Surrogate-model predictions

ML-predicted r²SCAN+rVV10 gives Co2FeAl(110) (Fm-3m)/Co3O4(110) (Fd-3m) (remark: this method failed a lab check: work of separation) a work of separation per unit area of 2.5 J/m^2.

ML-predicted r²SCAN+rVV10 predicts that Ba2Nb5O9(001) (P4/mmm)/ZrSi(010) (Cmcm) has a work of separation per unit area of 1.2 J/m^2.

ML-predicted r²SCAN+rVV10 predicts that Cd(0001) (P6_3/mmc)/Ca3V2O8(201) (C2/m) (remark: this method failed a lab check: work of separation) has a work of separation per unit area of 0.5 J/m^2.

ML-predicted r²SCAN+rVV10 predicts that orthorhombic perovskite-type NaTaO3(001) covered by AgMg(110) (remark: this method failed a lab check: a work of adhesion's change between two substrates) has an interface separation energy of 1 J/m^2.

ML-predicted r²SCAN+rVV10 gives ThGe(100) (Fm-3m)/BaNb4O6(001) (P4/mmm) a work of separation per unit area of 2 J/m^2.

ML-predicted r²SCAN+rVV10 gives Sb2Te(0001) (P-3m1)/AlSb(111)A (F-43m) (remark: this method failed a lab check: work of separation) a work of separation per unit area of 0.6 J/m^2.

ML-predicted r²SCAN+rVV10 predicts that ZnSnSb2(110) (I-42d)/YNiSb(110) (F-43m) has a work of separation per unit area of 1.9 J/m^2.

ML-predicted r²SCAN+rVV10 predicts that SrMg(111) (Pm-3m)/CoSn(20-21) (P6/mmm) has a work of separation per unit area of 1.9 J/m^2.

ML-predicted r²SCAN+rVV10 predicts that FePd(101) (P4/mmm)/NbSi2(0001) (P6_222) has a work of separation per unit area of 3.8 J/m^2.

ML-predicted r²SCAN+rVV10 predicts that LuIr2(111) (Fd-3m)/CoGa(111) (Pm-3m) has a work of separation per unit area of 4.1 J/m^2.

ML-predicted r²SCAN+rVV10 gives V2AlC(0001) (P6_3/mmc)/ScPt3(111) (Pm-3m) a work of separation per unit area of 5.6 J/m^2.

ML-predicted r²SCAN+rVV10 gives Mo-terminated rhombohedral MoB2-type MoB2(0001) covered by W(110) (remark: this method has passed no lab check, and failed one on pairs that react) an interface separation energy of 6.3 J/m^2.

ML-predicted r²SCAN+rVV10 gives Pnma LaRhO3(100) on Pbam Bi2Al4O9(010) a work of separation per unit area of 0.8 J/m^2.

ML-predicted r²SCAN+rVV10 gives Cmcm Nb2B3(010) on R-3c TeO3(01-12) (remark: this method failed a lab check: work of separation) a work of separation per unit area of 6.7 J/m^2.

ML-predicted r²SCAN+rVV10 predicts that Ti3InN(111) (Pm-3m)/Ba2MgWO6(111) (Fm-3m) (remark: this method failed a lab check: work of separation) has a work of separation per unit area of 1.7 J/m^2.

ML-predicted r²SCAN+rVV10 gives Rh(100) (Fm-3m)/CdS(100) (F-43m) (remark: this method failed a lab check: work of separation) a work of separation per unit area of 2.8 J/m^2.

ML-predicted r²SCAN+rVV10 predicts that InGaN2(110) (Pmc2_1) [wurtzite (10-10)]/Ca2SnO4(010) (Pbam) has a work of separation per unit area of 1.6 J/m^2.

ML-predicted r²SCAN+rVV10 gives rutile-type OsO2(101) covered by Ca(111) (remark: this method has passed no lab check, and failed one on pairs that react) an interface separation energy of 3.1 J/m^2.

ML-predicted r²SCAN+rVV10 gives LaRh2(110) (Fd-3m)/LaGaO3(001) (Pnma) (remark: this method failed a lab check: work of separation) a work of separation per unit area of 1.8 J/m^2.

ML-predicted r²SCAN+rVV10 gives PtSn(10-11) (P6_3/mmc)/Ba2ZrO4(001) (I4/mmm) (remark: this method failed a lab check: work of separation) a work of separation per unit area of 1.1 J/m^2.

ML-predicted r²SCAN+rVV10 gives MgBe2N2(0001) (P-3m1)/Mg2GeO4(111) (Fd-3m) a work of separation per unit area of 1.6 J/m^2.

ML-predicted r²SCAN+rVV10 predicts that LiAlGe(110) (F-43m)/CdSnAs2(110) (I-42d) has a work of separation per unit area of 1.7 J/m^2.

ML-predicted r²SCAN+rVV10 gives BeO2H2(001) (P2_12_12_1)/HfSe2(0001) (P-3m1) a work of separation per unit area of 0.2 J/m^2.

ML-predicted r²SCAN+rVV10 gives NbIr3(100) (Pm-3m)/SrS(100) (Fm-3m) (remark: this method failed a lab check: work of separation) a work of separation per unit area of 1.5 J/m^2.

ML-predicted r²SCAN+rVV10 predicts that W2C(101) (Pbcn)/Ag(110) (Fm-3m) has a work of separation per unit area of 2.6 J/m^2.

ML-predicted r²SCAN+rVV10 predicts that Fm-3m Ir2P(100) on I-42d ZnGeP2(100) (remark: this method failed a lab check: work of separation) has a work of separation per unit area of 3.7 J/m^2.

ML-predicted r²SCAN+rVV10 gives TaN(100) (Fm-3m)/MgB7(001) (Imma) (remark: this method failed a lab check: work of separation) a work of separation per unit area of 2.3 J/m^2.

ML-predicted r²SCAN+rVV10 predicts that Os(10-10) (P6_3/mmc)/PtSn2(110) (Fm-3m) has a work of separation per unit area of 3 J/m^2.

ML-predicted r²SCAN+rVV10 gives ErAs(100) (Fm-3m)/Mg2NF(001) (I4_1/amd) (remark: this method failed a lab check: work of separation) a work of separation per unit area of 1.4 J/m^2.

ML-predicted r²SCAN+rVV10 predicts that SnSe2(0001) (P-3m1)/ZnS(0001)A (P6_3mc) has a work of separation per unit area of 0.2 J/m^2.

ML-predicted r²SCAN+rVV10 gives V3Ge(100) (Pm-3n)/NiAl(110) (Pm-3m) a work of separation per unit area of 3.4 J/m^2.

ML-predicted r²SCAN+rVV10 gives RuO2(100) (P4_2/mnm)/PrH2(111) (Fm-3m) a work of separation per unit area of 3.6 J/m^2.